Machine-learning estimates, not calculations

## Fm-3m Ir(100) on Fm-3m Pt(111)
estimated r²SCAN+rVV10 results
work of separation: 4.96 J/m²